Estimates, from a fitted model

Each compound, then its ML-estimated thermal expansion coefficient α [10⁻⁶/K]
NiC3N2O4 = 15.0
GdSiRu2B = 7.9
HoSO2 = 10.7
Pb0.91Cd0.09Te = 20.5
PtWS4 = 11.9
Fe2.8Cu0.2O4 = 9.8
Zr0.8Mo0.2N0.935 = 8.0
Sr3Nb = 21.9
O0.9Mg0.1 = 28.0
Sr0.15Nb2Co0.85O4 = 7.8
RbY(WO4)2 = 10.2
Sn0.96Ge0.04 = 14.9
Ba4Ti2PtS10 = 15.7
orthorhombic Sr9Au2O12 [Pnma] = 12.9
Zr9Mo4Cu = 7.8
Nb0.44Mo0.56 = 6.4
cubic FeNi2H6 [Fm-3m] = 17.3
CaSi13 = 6.5
W8N0.99As0.01 = 5.5
KTi2AsO6 = 10.9
Cu2Os2O7 = 5.6
orthorhombic ZnPt2O5 [Cmcm] = 7.3
Sr3Sb2CdO9 = 10.4
Mn3Nb4Co2O15 = 8.3
Fe0.9934Ti0.0018Mn0.0028Se0.3S0.702 = 16.3
Ca2CuP2 = 14.8
Li3K(SO4)2 = 27.5
Sr3Si6N10 = 5.6
barium nitride = 16.0
HgLi2 = 37.5
CsCr(SiO3)2 = 8.6
Ca3GaN3 = 13.3